Rough figures, taken from calculations and perturbed at random

A Ti_Ga-Zr_Ga pair in beta-Ga2O3 was studied in approximate DFT-HSE06, where its pairing energy for (Ti_Ga–Zr_Ga)⁺ formed from Ti_Ga⁰ + Zr_Ga⁺ (energy released on pairing) equals 0.1 eV.
Within approximate DFT-HSE06, Hf on Si's site next to P on Si's site in alpha-quartz SiO2 in P3221 is found to have a pairing energy for (Hf_Si–P_Si)⁺ formed from Hf_Si⁰ + P_Si⁺ (energy released on pairing) of 0.28 eV.
Within approximate DFT-HSE06, P on N's site next to interstitial F in wurtzite GaN in P63mc (remark: F_i can rearrange into a lower defect) is found to have a pairing energy for p-type limit, EF = Ev (energy released on pairing) of 3.26 eV.
Within approximate DFT-HSE06, a Sn_Hf-Y_Hf pair in monoclinic HfO2 in P21/c, monoclinic is found to have a pairing energy for (Sn_Hf–Y_Hf)⁻ formed from Sn_Hf⁰ + Y_Hf⁻ (energy released on pairing) of 0.58 eV.
A B_Si-C_Si pair in zinc-blende SiC was studied in approximate DFT-HSE06, where its pairing energy for n-type limit, EF = Ec (energy released on pairing) equals -0.4 eV.
Within approximate DFT-HSE06, a N_O-Sr_Zr pair in monoclinic ZrO2 is found to have a pairing energy for (N_O–Sr_Zr)⁻ formed from N_O⁺ + Sr_Zr²⁻ (energy released on pairing) of 0.94 eV.
A S_As-Se_As pair in cubic GaAs was studied in approximate DFT-HSE06 (remark: the host may rearrange around S_As–Se_As(0)), where its pairing energy for neutral pair from neutral constituents (energy released on pairing) equals -0.05 eV.
A N_O-V_O pair in alpha-Al2O3 was studied in approximate DFT-HSE06, where its pairing energy for (N_O–V_O)⁴⁺ formed from N_O²⁺ + V_O²⁺ (energy released on pairing) equals -0.49 eV.